Surrogate-model predictions

| Formula | Functional | Remark | Work of separation [J/m²] |
|---|---|---|---|
| Pd2B (010) [Pnnm]/SiO2 (10-10) [P3221] | ML-estimated r2SCAN+rVV10 | this method failed a lab check: work of separation | 2.1 |
| Ba (110)/rutile-type SiO2 (110) | ML-estimated r2SCAN+rVV10 | this method failed a lab check: a work of adhesion's change between two substrates | 1.2 |
| Pmc21 AlInN2(100) [wurtzite (11-20)] on Pnma LaScO3(001) | ML-estimated r2SCAN+rVV10 | - | 2.5 |
| ScGe (001) [Cmcm]/TiAlN2 (110) [P4/mmm] [rock salt (100)] | ML-estimated r2SCAN+rVV10 | - | 1.2 |
| Al5C3N (0001) [P63/mmc]/RbF (100) [Fm-3m] | ML-estimated r2SCAN+rVV10 | - | 0.6 |
| Fm-3m TiN(100) on Ia-3d Gd3Ga5O12(110) | ML-estimated r2SCAN+rVV10 | this method failed a lab check: work of separation | 1.7 |
| Fm-3m Na2Se(110) on Fm-3m Rb2PtCl6(110) | ML-estimated r2SCAN+rVV10 | - | 0.3 |
| Os (0001) [P63/mmc]/Mo (111) [Im-3m] | ML-estimated r2SCAN+rVV10 | - | 5 |